Estimates, from a fitted model

Sb3BrN, ML-estimated compression modulus: 34.9 GPa (RT)
terbium titanium oxide (TbTiO3), ML-estimated compression modulus: 163 GPa (RT)
intermetallic SrIr1.4Pd0.6, ML-estimated compression modulus: 153 GPa (RT)
iron cobalt silicide (Fe0.9Co0.1Si), ML-estimated compression modulus: 192 GPa (RT)
HgNi2Se3, ML-estimated compression modulus: 68 GPa (RT)
zinc cobalt oxide (Zn0.93Co0.07O), ML-estimated compression modulus: 120 GPa (RT)
intermetallic PrGa4, ML-estimated compression modulus: 80 GPa (RT)